Rough figures, taken from calculations and perturbed at random

monoclinic HfO2, Li at an interstitial site as a nearest neighbour of S on the O sublattice
functional: approximate HSE06
remark: S_O–Li_i(+5) may not be converged; a level of S_O–Li_i may be missing
binding energy (positive if they attract) (S_O(+4) + Li_i(+1) → S_O–Li_i(+5)): -0.37 eV

cubic Y2O3, Zr_Y substitution paired with zirconium in place of one yttrium atom
functional: approximate HSE06
binding energy of the complex formed via Zr_Y(-1) + Zr_Y(0) → Zr_Y–Zr_Y(-1): 0.36 eV

α-Al2O3, complex of C on the Al sublattice and C occupying one O site at nearest-neighbour separation
functional: approximate HSE06
remark: C_Al–C_O(+5) may not be converged; the host may rearrange around C_Al–C_O(+5); C_O(+4) may not be converged; a level of C_Al–C_O may be missing
binding energy (positive if they attract) (C_Al(+1) + C_O(+4) → C_Al–C_O(+5)): 2.57 eV

monoclinic ZrO2, Ge_Zr-Mg_Zr pair
functional: approximate HSE06
remark: the host may rearrange around Ge_Zr–Mg_Zr(0)
binding energy (positive if they attract) (between neutral defects): 0.67 eV